# Approximate values from a learned model for possibly hypothetical materials (not first-principles results)

According to ML-r2SCAN with HSE06 band edges, the ZrNi$_3$/4H-SiC(000$\bar{1}$) interface (remark: this method failed a lab check) has a Φ$_{Bn}$ of 1.3 eV.

According to ML-r2SCAN with HSE06 band edges, the HfRh$_3$/InP(100) interface (remark: this method failed a lab check) has a Φ$_{Bn}$ of 0.4 eV.

At the ML-r2SCAN with HSE06 band edges level, the ScRe$_2$/4H-SiC(000$\bar{1}$) interface (remark: this method failed a lab check) shows a Φ$_{Bn}$ of 1.1 eV.

At the ML-r2SCAN with HSE06 band edges level, the Ni$_3$B/ZnO(000$\bar{1}$) interface (remark: this method failed a lab check) shows a Φ$_{Bn}$ of -0.2 eV.

According to ML-r2SCAN with HSE06 band edges, the V$_3$Pd/AlN(0001) interface (remark: this method failed a lab check) has a Φ$_{Bn}$ of 2.6 eV.

According to ML-r2SCAN with HSE06 band edges, the HfGe/H-terminated diamond(110) interface (remark: this method failed a lab check) has a Φ$_{Bn}$ of 4.8 eV.

At the ML-r2SCAN with HSE06 band edges level, the ZrNi$_2$Si$_2$/BeTe(110) interface (remark: this method failed a lab check) shows a Φ$_{Bn}$ of 1.8 eV.

According to ML-r2SCAN with HSE06 band edges, the HfW$_2$/ZnO(0001) interface (remark: this method failed a lab check) has a Φ$_{Bn}$ of -0.4 eV.

At the ML-r2SCAN with HSE06 band edges level, the ZrB$_2$/β-Ga$_2$O$_3$(010) interface (remark: this method failed a lab check) shows a Φ$_{Bn}$ of 0.4 eV.

According to ML-r2SCAN with HSE06 band edges, Ti2AlC on AlN(000-1) (remark: this method failed a lab check) has a Φ$_{Bn}$ of 0.4 eV.

At the ML-r2SCAN with HSE06 band edges level, the Mo$_5$Si$_3$/ZnO(000$\bar{1}$) interface (remark: this method failed a lab check) shows a Φ$_{Bn}$ of -0.1 eV.

At the ML-r2SCAN with HSE06 band edges level, the Ta$_3$Sn/GaAs(100) interface (remark: this method failed a lab check) shows a Φ$_{Bn}$ of 0.7 eV.

At the ML-r2SCAN with HSE06 band edges level, the V$_2$C/c-BN(001) interface (remark: this method failed a lab check) shows a Φ$_{Bn}$ of 3.0 eV.

At the ML-r2SCAN with HSE06 band edges level, HfRh on InGaP2(001) (remark: this method failed a lab check) shows a Φ$_{Bn}$ of 0.7 eV.

At the ML-r2SCAN with HSE06 band edges level, the TiNi$_3$/InAs(100) interface (remark: this method failed a lab check) shows a Φ$_{Bn}$ of -0.4 eV.

According to ML-r2SCAN with HSE06 band edges, SrVO3 on Ge(001) (remark: this method failed a lab check) has a Φ$_{Bn}$ of 0.5 eV.

According to ML-r2SCAN with HSE06 band edges, the Sm/4H-SiC(0001) interface (remark: this method failed a lab check; 4f levels left out) has a Φ$_{Bn}$ of 1.1 eV.

At the ML-r2SCAN with HSE06 band edges level, the LuSi/ZnS(001) interface (remark: this method failed a lab check) shows a Φ$_{Bn}$ of 0.9 eV.

At the ML-r2SCAN with HSE06 band edges level, the ScNi$_2$Ga/Ge(110) interface (remark: this method failed a lab check) shows a Φ$_{Bn}$ of 0.4 eV.

At the ML-r2SCAN with HSE06 band edges level, the V$_5$Si$_3$/GaAs(100) interface (remark: this method failed a lab check) shows a Φ$_{Bn}$ of 0.6 eV.

At the ML-r2SCAN with HSE06 band edges level, the LaOs$_2$/O-terminated diamond(100) interface (remark: this method failed a lab check) shows a Φ$_{Bn}$ of 3.7 eV.

At the ML-r2SCAN with HSE06 band edges level, PdSn4 on CdSe(000-1) (remark: this method failed a lab check) shows a Φ$_{Bn}$ of 0.0 eV.

According to ML-r2SCAN with HSE06 band edges, the YGa$_2$/F-terminated diamond(100) interface (remark: this method failed a lab check) has a Φ$_{Bn}$ of 0.5 eV.

At the ML-r2SCAN with HSE06 band edges level, V5Si3 on 4H-SiC(0001) (remark: this method failed a lab check) shows a Φ$_{Bn}$ of 1.2 eV.

According to ML-r2SCAN with HSE06 band edges, PdSn on ZnSe(001) (remark: this method failed a lab check) has a Φ$_{Bn}$ of 1.1 eV.

According to ML-r2SCAN with HSE06 band edges, Sr5Ge3 on InGaP2(001) (remark: this method failed a lab check) has a Φ$_{Bn}$ of 0.8 eV.

At the ML-r2SCAN with HSE06 band edges level, the LaGa$_2$/AlSb(001) interface (remark: this method failed a lab check) shows a Φ$_{Bn}$ of 0.7 eV.

At the ML-r2SCAN with HSE06 band edges level, the Sb/AlN(0001) interface (remark: this method failed a lab check) shows a Φ$_{Bn}$ of 1.9 eV.

According to ML-r2SCAN with HSE06 band edges, the NbPd$_3$/3C-SiC(110) interface (remark: this method failed a lab check) has a Φ$_{Bn}$ of 0.6 eV.

At the ML-r2SCAN with HSE06 band edges level, the Ni/Si(111) interface (remark: this method failed a lab check) shows a Φ$_{Bn}$ of 0.6 eV.

According to ML-r2SCAN with HSE06 band edges, the RhAs/ZnS(110) interface (remark: this method failed a lab check) has a Φ$_{Bn}$ of 1.7 eV.

According to ML-r2SCAN with HSE06 band edges, Pt3Pb on β-Ga2O3(001) (remark: this method failed a lab check) has a Φ$_{Bn}$ of 1.2 eV.